These calculated values have been blurred a little, so none is exact

Task: estimate the approximate HSE06 result for a complex of a missing silicon atom and a lithium interstitial in alpha-quartz SiO2 (remark: the host may rearrange around v_Si–Li_i(0)).
Answer: binding energy (positive if they attract) (v_Si(-1) + Li_i(+1) → v_Si–Li_i(0)) 1.99 eV